Predictions of a model fitted to DFT for known or invented materials (not calculations).

Calculations on GdCo2O5 (Pbam) with ML-r2SCAN yield an incompressibility of 192 GPa.
Calculations on amorphous Ti59La33Si8 oxide with ML-r2SCAN (remark: a learned potential made the glass) yield a formation energy per atom of -3.19 eV/atom.
With ML-r²SCAN+rVV10 with HSE06 band edges, we obtain for niobium (110)/single-layer palladium diselenide (remark: this method failed a lab check) an n-type Schottky barrier height of 1.10 eV.
Calculations on VIr3/β-Ga2O3 (-201) with ML-r2SCAN yield an energy per unit interface area of 2.21 J m⁻².
Calculations on VSb2Se7 (P-1) with ML-HSE06 yield a predicted energy band gap of 0.92 eV.
With ML-r²SCAN with HSE06's shift, we obtain for amorphous Hf0.88Mg0.07Sr0.05O1.72N0.11 (remark: a learned potential made the glass; this method failed a lab check) a predicted optical band gap (Tauc) of 4.64 eV.
With ML-RPBE, we obtain for the (110) surface of Ni5PdTi4Zn3 (I4mm) an energy of chlorine adsorption with the revised Perdew–Burke–Ernzerhof (RPBE) functional of -1.98 eV.
Calculations on Mn in hcp Co at 900 K with ML-r2SCAN yield a grain boundary segregation free energy of -0.22 eV.
Calculations on Nb2AlC on InGaAs2(110) with ML-r2SCAN yield an energy per unit interface area of 0.42 J m⁻².
Calculations on Rh4Ni3Ge(100) (I4/mmm) with ML-RPBE yield an energy of sulfur adsorption with the revised Perdew–Burke–Ernzerhof (RPBE) functional of -1.91 eV.
Calculations on amorphous (TiO2)0.857(Al2O3)0.109(Nb2O5)0.034 with ML-r²SCAN+rVV10 (remark: a learned potential made the glass) yield a mass density ρ_m of 3.87 g/cm³.
Calculations on amorphous Fe39Ti16B45 (at.%) with ML-r2SCAN (remark: a learned potential made the glass) yield a mass density ρ_m of 6.09 g/cm³.
Calculations on Mn3Ge (Pm-3m) with ML-r2SCAN yield a ΔE_f of -0.14 eV/atom.
Calculations on Sr(Ba) in BaSrO2 (Pnma) with ML-r²SCAN with HSE06 band edges (remark: further charges may be stable) yield a (+/0) level relative to the valence band maximum of 0.39 eV.
Calculations on CuZn2TeO6(010) (Ibca) (from the bulk band edges) with ML-HSE06 yield a valence band maximum below the vacuum level of 7.70 eV.
With ML-r²SCAN+rVV10, we obtain for amorphous Si47In31K22 oxide (remark: a learned potential made the glass) a formation energy per atom of -2.51 eV/atom.